Estimates, from a fitted model

Columns: ML-estimated lattice constant a [Å]; ML-estimated volume per atom V₀ [Å³]; ML-estimated Debye temperature [K]; ML-estimated hardness [GPa]; ML-estimated bulk modulus [gigapascals]
K3LiMo2O8 (P63mc), 6.66 16.94 280 1.9 29.1
Mn0.9Fe0.1SiO3 (R-3c), 7.27 11.40 560 7.3 119
F$_{16}$I$_2$O$_8$Pb$_9$ (R$\bar{3}$, No. 148), 9.52 16.50 170 1.6 37.7
Co$_{1.68}$Ni$_{0.32}$CrPt (F$\bar{4}$3m, No. 216), 3.728 12.61 390 2.9 202
NiP$_2$Ti$_2$ (P6$_3$/mmc, No. 194), 3.652 13.74 560 7.2 165
KTl2 (P63/mmc), 6.59 33.1 120 0.70 20.3
DyMn$_6$Pb$_6$ (P6/mmm, No. 191), 5.815 20.6 210 2.4 56
Sc$_{0.9}$B$_{0.1}$N (Fm$\bar{3}$m, No. 225), 5.530 11.04 770 19 209
ErGeRh$_4$ (P6/mmm, No. 191), 5.631 16.10 320 5.7 185
Ti0.3V0.7S (P63/mmc), 3.642 14.48 470 4.8 115
Y$_{10}$Ga$_{2.4}$Ir$_{1.6}$ (P6$_3$/mmc, No. 194), 10.04 26.8 250 3.3 61
Er$_4$PdZn (F$\bar{4}$3m, No. 216), 13.56 24.6 190 3.1 68
Cs$_{0.96}$Rb$_{0.04}$Br (Fm$\bar{3}$m, No. 225), 6.48 41.5 140 0.15 15.1
BrH$_6$NaO$_7$ (P6$_3$mc, No. 186), 8.02 10.42 320 0.9 20.7
FOSSn (P4/nmm, No. 129), 5.397 18.16 230 2.3 29.2
NiAl4 (I4/mmm), 6.226 15.31 480 5.6 104
HgSe$_4$Tm$_2$ (Fd$\bar{3}$m, No. 227), 11.35 27.0 180 1.9 64
FeNbRhTaW (Im$\bar{3}$m, No. 229), 5.195 15.30 310 9 258
Cu0.07Zn0.93Cr2S4 (Fd-3m), 10.31 17.75 370 5.0 94
ZrCs$_6$Mn$_{5.99}$Co$_{0.01}$ (P6/mmm, No. 191), 8.26 41.0 110 1.1 11.9
Mn$_3$Sn$_{0.99}$Pb$_{0.01}$ (P6$_3$/mmc, No. 194), 5.823 15.78 290 4.0 64
CuGe$_2$O$_7$Sr$_2$ (P$\bar{4}$2$_1$m, No. 113), 8.04 14.84 380 6.6 87
HfCu$_{4.3}$Ag$_{0.7}$ (F$\bar{4}$3m, No. 216), 7.22 13.71 300 6.0 148
Al$_4$MgRu (I4/mcm, No. 140), 7.45 16.13 450 6.2 109